Q: What does ML-r2SCAN meta-GGA give for the interface between BaGe and BP (001)?
A: The interfacial energy γ is 0.23 J m⁻².